Ga2 La3 Pd2 Si4 in #71 by ML-DFT-r2SCAN → elastic constant C12 64 GPa
Ac1 Bi3 Sn2 in #65 by ML-r2SCAN+rVV10 → σ_abs/V for a small spherical nanoparticle in water at λ = 400–700 nm 11.8 μm²/μm³
sodium manganese carbonophosphate in #8 by ML-r2SCAN+rVV10 → energy separation to the next valence band of the same spin 0.119 eV
Co1 Gd2 Ge1 Ir4 Sb2 in #65 by ML-DFT-r2SCAN → K 159 GPa
As1 Sc5 Te5 in #146 by ML-DFT-r2SCAN → σ_abs/V for a small spherical nanoparticle in water at λ = 700–1350 nm 6.52 μm²/μm³
NiSnF6 in P-1 by ML-DFT-r2SCAN → specific heat at constant volume at 298 K 0.565 J/g·K
C3 Pd4 Sb4 in #12 by ML-DFT-r2SCAN → transverse contraction ratio 0.342
C16H6CaZnF10N2 in #1 by ML-r2SCAN+SOC → magnitude of the conduction-band spin splitting 0.0 meV